compound; symmetry; case; method; remark; result
FeRuP; Pnma; (001) surface; ML-r2SCAN meta-GGA; -; vacuum work function 4.51 eV
ZrC (100)–1L-PdS2 interface; -; -; ML-r²SCAN+rVV10 with HSE06 band edges; this method failed a lab check; electron injection barrier 0.53 eV